Crystal  Symmetry  Functional  Electron effective mass [m_e]
La4GaSe9  P1  ML-r2SCAN+rVV10  0.68